# Surrogate-model predictions for materials that may not exist

Compound, Symmetry, Functional, Estimated band gap [eV]
Fr3Ag2CdCl9, P1, ML-HSE06, 0.7
AgIn₁₀As₄PSe₈, Pmn2₁, ML-HSE06, 0.8
Cu₂Pd₄B, C2/m, ML-HSE06, 0.0
Ba36Ta2Pd7Pt15, C2/m, ML-HSE06, 0.0
Ti₃MnLaGd₃O₁₄, R-3m, ML-HSE06, 3.6
In₂PdNa₂O₆, C2/m, ML-HSE06, 3.4
NbNa₂F₇, C2/c, ML-G0W0 with spin-orbit coupling, 9.5
Cu₂SiSeTe₂, Cmc2₁, ML-HSE06+D3, 1.1
MoMgCa₂O₆, P2₁/c, ML-GW (G₀W₀@r²SCAN), 4.4
Pt₃V₂Se₈, Pbam, ML-HSE06, 0.9
Zn₃Ag₂O₄, P3m1, ML-HSE06, 1.0
V₄Mn₃La₈LiO₈, Pc, ML-HSE06, 0.0
Au2SeS, P21, ML-HSE06, 0.9
Sc₃NaCs₂F₁₂, Cc, ML-HSE06, 8.5
CaGa2C2, R-3m, ML-HSE06, 1.3
UAg₄Se₅, I4/m, ML-HSE06, 0.1
Bi₆Tl₃NbOF₂₄, Immm, ML-HSE06, 4.7
CoCs₂PSe₄, I-4, ML-HSE06, 2.4
Ag₂SrSe₂, R3, ML-HSE06, 1.5
CsGa₃S₂O₁₄H₆, R-3m, ML-HSE06, 6.4
In₅Se₆, C2/m, ML-HSE06, 0.0
C11H12AgBrN2, P-1, ML-HSE06, 3.7
NbK₂Cl₂Br₄, C2/m, ML-HSE06, 1.6
NaBaSbS₂F₃, P4/nmm, ML-HSE06, 0.0
Tl4Au6S5, I-4m2, ML-HSE06, 1.8
SrTeCl, Immm, ML-HSE06, 0.6
Au₂P₂S₆, C2/c, ML-DD-r²SCANH with spin-orbit coupling, 2.5
Mg₃Ca₂K₂GeAs₈, Pmn2₁, ML-HSE06, 1.2
BiAg₂Tl₃Sc₂Se₆, P4mm, ML-HSE06, 0.6
LaSiO₃F, P-62c, ML-HSE06, 7.1
Na2RaBr6, P-1, ML-HSE06, 2.9
NaBH₄·H₂O, P2₁/c, ML-HSE06, 7.7